A fitted model's guesses for known or invented materials (not simulated directly)

With ML-DFT-HSE06, we obtain for Cl$_5$GaMg [C222$_1$, no. 20] an ε$_∞$ of 2.73.
With ML-DFT-r2SCAN, we obtain for GaMnSi [Fdd2, no. 43] an ε$_∞$ of 24.5.